* RuMnRhGa [C2/m]: ML-r2SCAN unscreened plasma frequency 2.72 eV